Surrogate-model predictions

Formula, Theory, Remark, Work of separation [J/m²]
fcc Ag(110) on top of orthorhombic V3B4(110), ML-predicted r2SCAN+rVV10, -, 2.5
CoAl(110) on a VN(110) substrate, ML-predicted r2SCAN+rVV10, "this method has passed no lab check, and failed one on pairs that react", 3.58
hexagonal HfB2(11-20) on top of monoclinic Ni5Ge3(110), ML-predicted r2SCAN+rVV10, -, 4.09
orthorhombic Gd3NbO7(010) on top of rhombohedral RbLaO2(10-14), ML-predicted r2SCAN+rVV10, -, 1.16
cubic ZrRu(111) on top of orthorhombic Ni2Ge(100), ML-predicted r2SCAN+rVV10, -, 4.03
tetragonal Mo3B2(100) on top of TiO2(100) [P42/mnm], ML-predicted r2SCAN+rVV10, this method failed a lab check: work of separation, 1.91
α-Pt2Si(112) on top of cubic CsF(100), ML-predicted r2SCAN+rVV10, this method failed a lab check: work of separation, 0.41
hexagonal HfB2(0001) on top of rhombohedral MoS2(0001), ML-predicted r2SCAN+rVV10, this method failed a lab check: work of separation, 2.92
hexagonal La(0001) on top of hexagonal V2AlC(10-10), ML-predicted r2SCAN+rVV10, -, 2.2
tetragonal Sn(110) on top of cubic LaH2(110), ML-predicted r2SCAN+rVV10, -, 1.43
CsCl-type NdCd(100) on top of cubic InP(100), ML-predicted r2SCAN+rVV10, this method failed a lab check: work of separation, 2.73
tetragonal SrNb4O6(001) on top of cubic CoGa(110), ML-predicted r2SCAN+rVV10, -, 1.58